tetragonal Mg9Pd9Al2 in P4_2/m by ML-DFT (PBEsol) => bulk modulus 103 GPa
monoclinic Cu(IO3)2·2H2O in P2_1/c by ML-r2SCAN+rVV10 => bulk modulus 38.6 GPa
rhombohedral NaLi2TlF6 in R3 by ML-r2SCAN meta-GGA => bulk modulus 51.8 GPa
tetragonal LiGaNb2TeO10 in P-42_1m by ML-r2SCAN meta-GGA => bulk modulus 164 GPa
monoclinic Ba4Al6O13 in C2 by ML-r2SCAN meta-GGA => bulk modulus 86 GPa
rhombohedral Ag3Cr3S8 in R-3m by ML-r2SCAN meta-GGA => bulk modulus 80 GPa
YCl4 in C2/m by ML-r2SCAN+rVV10 => bulk modulus 12.8 GPa
hexagonal SrCu3Bi2Ru3W in P6/mmm by ML-r2SCAN meta-GGA => bulk modulus 104 GPa
Cs8Th14ScTi2B7 in P-42m by ML-r2SCAN+rVV10 => bulk modulus 19.3 GPa
Au8Sn in Immm by ML-r2SCAN meta-GGA => bulk modulus 134 GPa
cubic Cu7Hg in Fm-3m by ML-r2SCAN meta-GGA => bulk modulus 142 GPa
trigonal Ca11Hf7CdW7O47 in P-31m by ML-r2SCAN meta-GGA => bulk modulus 128 GPa
tetragonal RhVO4 in P-42_1m by ML-r2SCAN meta-GGA => bulk modulus 250 GPa
tetragonal ordered MgCoSn0.5Ge0.5 in P4/nmm by ML-r2SCAN meta-GGA => bulk modulus 80 GPa
triclinic SrLaAlTiO6 in P-1 by ML-r2SCAN meta-GGA => bulk modulus 191 GPa
orthorhombic Ni2AlPt3 in Amm2 by ML-r2SCAN meta-GGA => bulk modulus 221 GPa